| compound | space group | system | method | result |
|---|---|---|---|---|
| Yb3Dy21O32F8 | C2 | temperature: 300 | ML-r2SCAN meta-GGA | isotopically pure average lattice thermal conductivity at 300 K (r2SCAN, BTE) 4 W m-1 K-1 |
| RbCr3Se3 | P63/m | - | ML-r2SCAN meta-GGA | isotopically pure average lattice thermal conductivity at 300 K (r2SCAN, BTE) 2.0 W m-1 K-1 |
| RuPSe | P21/c | temperature: 300 K | ML-r2SCAN meta-GGA | lattice thermal conductivity κ_pure of isotopically pure material 30 W m-1 K-1 |
| Rb3BSb2 | C2/c | temperature: 300 K | ML-r2SCAN+rVV10 | lattice thermal conductivity κ_pure of isotopically pure material 0.5 W m-1 K-1 |
| Pa3Co3Sb4 | I-43d | - | ML-r2SCAN+rVV10 | isotopically pure average lattice thermal conductivity at 300 K (r2SCAN, BTE) 4 W m-1 K-1 |
| C7H9CuIN | C2/c | - | ML-r2SCAN meta-GGA | isotopically pure average lattice thermal conductivity at 300 K (r2SCAN, BTE) 1.3 W m-1 K-1 |
| ZnTlAlSnN4 | I-4 | temperature: 300 | ML-r2SCAN meta-GGA | isotopically pure average lattice thermal conductivity at 300 K (r2SCAN, BTE) 27 W m-1 K-1 |
| BaNi3Al2Si2O10F2 | C2 | temperature: 300 | ML-r2SCAN meta-GGA | isotopically pure average lattice thermal conductivity at 300 K (r2SCAN, BTE) 4 W m-1 K-1 |
| Sr2ZnO3 | Immm | temperature: 300 K | ML-r2SCAN meta-GGA | lattice thermal conductivity κ_pure of isotopically pure material 5 W m-1 K-1 |
| BeAl2Se4 | I-4 | temperature: 300 | ML-r2SCAN meta-GGA | isotopically pure average lattice thermal conductivity at 300 K (r2SCAN, BTE) 17 W m-1 K-1 |
| MgBi2O4 | Fd-3m | temperature: 300 | ML-r2SCAN meta-GGA | isotopically pure average lattice thermal conductivity at 300 K (r2SCAN, BTE) 4 W m-1 K-1 |
| RaY4Si5O17 | P21/m | - | ML-r2SCAN meta-GGA | isotopically pure average lattice thermal conductivity at 300 K (r2SCAN, BTE) 2.2 W m-1 K-1 |
| Ca4SiGe3As4P8 | Pna21 | temperature: 300 | ML-r2SCAN meta-GGA | isotopically pure average lattice thermal conductivity at 300 K (r2SCAN, BTE) 1.3 W m-1 K-1 |
| RbZnAlTe3 | P21/c | temperature: 300 | ML-r2SCAN meta-GGA | isotopically pure average lattice thermal conductivity at 300 K (r2SCAN, BTE) 0.5 W m-1 K-1 |
| La9ReIr2O21 | Imm2 | at 300 K | ML-r2SCAN meta-GGA | lattice thermal conductivity κ_pure of isotopically pure material 2.9 W m-1 K-1 |
| BaSr3Ca8N8 | P21 | temperature: 300 K | ML-r2SCAN+rVV10 | lattice thermal conductivity κ_pure of isotopically pure material 2.0 W m-1 K-1 |